Values estimated by a neural network (not first-principles results)

RhMnLaP2 [I-4m2, no. 119] was studied in ML-r2SCAN meta-GGA, where its formation energy equals -1.12 eV per atom.